Surrogate-model predictions

Q: What does surrogate HSE give for I on C's site next to O on C's site in C (Fd-3m)?
A: The binding energy (positive if they attract) (Fermi level at the conduction band's bottom) is 5.29 eV.

Q: What does ML-HSE give for the Ni–Ni complex (Ni$_\text{i}$–Ni$_\text{i}$) in GaN (remark: shallow levels aren't counted)?
A: The transition level above valence band (+1/0) is 1.83 eV.

Q: What does ML-estimated HSE give for the Fe–C complex (Fe$_\text{Sn}$–C$_\text{i}$) in rutile O$_2$Sn?
A: The binding energy (positive if they attract) (Fe_Sn(0) + C_i(+4) → Fe_Sn–C_i(+4)) is 0.87 eV.

Task: estimate the ML-HSE result for the P–N complex (P$_\text{Ge}$–N$_\text{i}$) in zinc-blende Si$_{0.5}$Ge$_{0.5}$ (alloy with ordered site occupancy).
Answer: binding energy (positive if they attract) (P_Ge(+1) + N_i(-1) → P_Ge–N_i(0)) 0.89 eV

Task: estimate the ML-HSE result for Ba on Zr's site next to Y on Zr's site in monoclinic ZrO2 (P21/c) (remark: shallow levels aren't counted).
Answer: transition level above valence band (-1/-3) 1.87 eV

Q: What does ML-estimated HSE give for the Hf–Cu complex (Hf$_\text{O}$–Cu$_\text{i}$) in monoclinic HfO$_2$?
A: The binding energy (positive if they attract) (Hf_O(0) + Cu_i(+1) → Hf_O–Cu_i(+1)) is 1.15 eV.

Task: estimate the ML-estimated r²SCAN result for Sb migration by the interstitial mechanism in AlAs (F-43m) (zinc-blende, charge +1).
Answer: migration barrier 0.88 eV

Q: What does estimated HSE give for Ge on Al's site next to Mn on Al's site in wurtzite AlN (P63mc) (remark: shallow levels aren't counted)?
A: The transition level above valence band (+1/0) is 1.75 eV.

Q: What does ML-predicted HSE give for the N–Ti complex (NAs–TiGa) in CuAu-I ordered In$_{0.5}$Ga$_{0.5}$As (P$\bar{4}$m2, tetragonal) (alloy with ordered site occupancy) (remark: shallow levels aren't counted)?
A: The transition level above valence band (+1/-1) is 0.59 eV.

Q: What does surrogate r²SCAN give for V$_\text{Ti}$-mediated Hf$_\text{Ti}$ diffusion in C54 Si$_2$Ti?
A: The migration barrier is 4.38 eV.

Q: What does estimated r²SCAN give for C$_\text{i}$ diffusion in wurtzite BeO (2+ charge state)?
A: The migration barrier is 2.02 eV.

Task: estimate the ML-estimated HSE result for the As–La complex (AsO–LaHf) in hafnon (HfO$_4$Si).
Answer: binding energy (positive if they attract) (As_O(-1) + La_Hf(-1) → As_O–La_Hf(-2)) -0.37 eV

Q: What does ML-estimated r²SCAN give for H$_\text{i}$ diffusion in α-quartz GeO$_2$ (1- charge state)?
A: The migration barrier is 0.7 eV.

Task: estimate the estimated HSE result for the Sr–Ti complex (SrIn–TiIn) in InP.
Answer: binding energy (positive if they attract) (Fermi level at the valence band's top) 0.35 eV

Task: estimate the ML-estimated HSE result for the O–P complex (ON–PN) in c-BN.
Answer: binding energy (positive if they attract) (O_N(-1) + P_N(0) → O_N–P_N(-1)) 0.74 eV

Q: What does ML-predicted HSE give for Co migration by the interstitial mechanism in Cu2O (Pn-3m) (cuprite, charge 0)?
A: The migration barrier is 0.51 eV.

Q: What does ML-estimated HSE give for Hf on Ga's site next to Na on In's site in InGaZnO4 (P2/m) (an ordered alloy) (remark: shallow levels aren't counted)?
A: The transition level above valence band (0/-1) is 0.62 eV.

Q: What does ML-HSE give for the Cl–H complex (Cl$_\text{As}$–H$_\text{i}$) in cubic AsB (remark: shallow levels aren't counted)?
A: The transition level above valence band (+1/0) is 1.24 eV.

Task: estimate the ML-HSE result for Al on C's site next to interstitial Cr in 4H-SiC (P63mc) (remark: shallow levels aren't counted).
Answer: transition level above valence band (0/-1) 3.08 eV

Task: estimate the estimated HSE result for Ca on Al's site next to interstitial Co in α-Al2O3 (R-3c) (remark: shallow levels aren't counted).
Answer: transition level above valence band (+3/+2) 0.13 eV

Q: What does ML-predicted HSE give for In on Si's site next to interstitial C in Si2N2O (Cmc21)?
A: The binding energy (positive if they attract) (In_Si(-1) + C_i(-2) → In_Si–C_i(-3)) is -1.04 eV.

Task: estimate the surrogate HSE result for interstitial Cr next to interstitial Li in diamond cubic Si (Fd-3m) (remark: shallow levels aren't counted).
Answer: transition level above valence band (+2/+1) 0.63 eV

Q: What does estimated HSE give for the I–S complex (IO–SO) in quartz (O$_2$Si) (P3$_2$21, trigonal) (remark: shallow levels aren't counted)?
A: The transition level above valence band (+1/0) is 5.9 eV.

Q: What does ML-predicted HSE give for a vacancy of Y next to interstitial Cl in cubic Y2O3 (Ia-3) (remark: shallow levels aren't counted)?
A: The transition level above valence band (-1/-2) is 2.06 eV.